Output of a DFT surrogate for real and hypothetical materials.

We ran ML-r²SCAN+rVV10 on non-crystalline Ge39Si35Se26 (remark: a learned potential made the glass) and found that its average bond distance is 2.408 Å.
When amorphous Sb17Te73Se10 is calculated with ML-r²SCAN+rVV10 (remark: a learned potential made the glass), the average bond distance is 2.840 Å.
We ran ML-r²SCAN+rVV10 on amorphous Mo93B7 at 2.369 g/cm³ (remark: a learned potential made the glass) and found that its average bond distance is 2.491 Å.
When non-crystalline Sc5P38N51H6 (density 2.928 g/cm³) is calculated with ML-r²SCAN+rVV10 (remark: a learned potential made the glass), the average bond distance is 1.724 Å.
When non-crystalline In8As57Sb8Te27 is calculated with ML-r²SCAN+rVV10 (remark: a learned potential made the glass), the average bond distance is 2.657 Å.
We ran ML-r²SCAN+rVV10 on amorphous Al64Si36 oxynitride with 5% N (remark: a learned potential made the glass) and found that its average bond distance is 1.750 Å.
When amorphous Si88Mg6B6 oxynitride with 28% N is calculated with ML-r²SCAN+rVV10 (remark: a learned potential made the glass), the average bond distance is 1.676 Å.
When amorphous Al73Co18B9 oxynitride with 25% N is calculated with ML-r²SCAN+rVV10 (remark: a learned potential made the glass), the average bond distance is 1.833 Å.
When amorphous B56N44 oxide is calculated with ML-r²SCAN+rVV10 (remark: a learned potential made the glass), the average bond distance is 1.561 Å.
When non-crystalline 37.9In2O3·52.4GeO2·9.7ZrO2 is calculated with ML-r²SCAN+rVV10 (remark: a learned potential made the glass), the average bond distance is 2.041 Å.
When non-crystalline 84.4TiO2·12.7La2O3·2.9Ta2O5 is calculated with ML-r²SCAN+rVV10 (remark: a learned potential made the glass), the average bond distance is 2.112 Å.
We ran ML-r2SCAN on amorphous Zr61Nb39 (remark: a learned potential made the glass) and found that its average bond distance is 3.143 Å.